Compound & Space group & Functional & Shear wave velocity [km/s] \\
\hline
monoclinic Hg$_3$Cu$_2$In$_6$S$_6$ & C2/m & ML-r²SCAN+rVV10 & 1.47 \\